Machine-learning estimates, not calculations

Q: What does estimated r2SCAN+rVV10 give for the tetragonal Pd4S (110)/antiperovskite Ti3AlC (100) interface?
A: The interfacial work of separation is 4.6 J/m².

Q: What does estimated r2SCAN+rVV10 give for Fm-3m Rh(100) on P4/mmm CuAu(110)?
A: The interfacial work of separation is 4.1 J/m².

Q: What does estimated r2SCAN+rVV10 give for the fluorite-type NiSi2 (110)/cubic InAs (110) interface (remark: this method failed a lab check: work of separation)?
A: The interfacial work of separation is 0.9 J/m².

Task: estimate the estimated r2SCAN+rVV10 result for the orthorhombic CoB (110)/cubic InP (100) interface (remark: this method failed a lab check: work of separation).
Answer: interfacial work of separation 3 J/m²

Q: What does estimated r2SCAN+rVV10 give for the monoclinic HfZrO4 (001) [ferroelectric hafnia (100)]/orthorhombic Ca3VN3 (100) interface?
A: The interfacial work of separation is 1.6 J/m².

Task: estimate the estimated r2SCAN+rVV10 result for the hexagonal NbN (10-10)/cubic BeSe (110) interface (remark: this method failed a lab check: work of separation).
Answer: interfacial work of separation 0.4 J/m²

Q: What does estimated r2SCAN+rVV10 give for the hexagonal Re (10-10)/tetragonal BaTiO3 (100) interface (remark: this method failed a lab check: work of separation)?
A: The interfacial work of separation is 2.6 J/m².

Q: What does estimated r2SCAN+rVV10 give for the bcc Li (110)/hexagonal MoN (10-11) interface?
A: The interfacial work of separation is 2.5 J/m².

Q: What does estimated r2SCAN+rVV10 give for the tetragonal BaTiO3 (110)/tetragonal Cu2S (100) interface?
A: The interfacial work of separation is 0.7 J/m².

Q: What does estimated r2SCAN+rVV10 give for the hexagonal Zn (0001)/cubic LiBr (100) interface (remark: this method failed a lab check: work of separation)?
A: The interfacial work of separation is 0.3 J/m².

Task: estimate the estimated r2SCAN+rVV10 result for the CrB-type TaB (010)/cubic Co2MnSi (111) interface.
Answer: interfacial work of separation 5.5 J/m²

Q: What does estimated r2SCAN+rVV10 give for the hexagonal ZrNi3 (10-10)/α-Ta (110) interface?
A: The interfacial work of separation is 4.9 J/m².

Q: What does estimated r2SCAN+rVV10 give for the cubic YZn (100)/hexagonal Nb5N6 (10-10) interface?
A: The interfacial work of separation is 4.6 J/m².

Q: What does estimated r2SCAN+rVV10 give for the cubic ScPd3 (111)/trigonal Co2AlSi2 (01-11) interface?
A: The interfacial work of separation is 3.1 J/m².

Task: estimate the estimated r2SCAN+rVV10 result for the cubic GaP (111)B/cubic AlAs (111)A interface.
Answer: interfacial work of separation 2.7 J/m²

Q: What does estimated r2SCAN+rVV10 give for the anti-bixbyite Mg3P2 (110)/orthorhombic SrGd2O4 (001) interface?
A: The interfacial work of separation is 1 J/m².

Task: estimate the estimated r2SCAN+rVV10 result for the fcc Pt (111)/monoclinic Al2O3 (100) interface (remark: this method failed a lab check: work of separation).
Answer: interfacial work of separation 0.7 J/m²

Q: What does estimated r2SCAN+rVV10 give for the cubic YPt3 (111)/rhombohedral MoB2 (10-14) interface?
A: The interfacial work of separation is 3.4 J/m².

Task: estimate the estimated r2SCAN+rVV10 result for the Al-ended Ti2AlC (0001)–CuZn (110) interface (remark: this method has passed no lab check, and failed one on pairs that react).
Answer: interfacial work of separation 2.7 J/m²

Q: What does estimated r2SCAN+rVV10 give for the β-W (100)/tetragonal Ti5Te4 (100) interface?
A: The interfacial work of separation is 1.9 J/m².

Q: What does estimated r2SCAN+rVV10 give for the fluorite-type PrH2 (110)/cubic SnTe (110) interface (remark: this method failed a lab check: work of separation)?
A: The interfacial work of separation is 1.1 J/m².

Q: What does estimated r2SCAN+rVV10 give for the hexagonal HfB2 (0001)/orthorhombic Y3Ge5 (010) interface?
A: The interfacial work of separation is 3.3 J/m².

Q: What does estimated r2SCAN+rVV10 give for the fcc Pt (110)/hexagonal Co (10-10) interface?
A: The interfacial work of separation is 4.9 J/m².

Task: estimate the estimated r2SCAN+rVV10 result for the grossite CaAl4O7 (100)/zircon-type TaBO4 (110) interface.
Answer: interfacial work of separation 1.3 J/m²